Predictions of a model fitted to DFT for materials that may not exist (not simulated directly)

ML-r2SCAN run on Nd3Mg11ScZn3Cu3 (F-43m) finished: bulk elastic modulus = 55 GPa
ML-r2SCAN+rVV10 with HSE06 band edges run on film of LaPt2(100) on SrS(100) (remark: this method failed a lab check) finished: electron injection barrier = 0.70 eV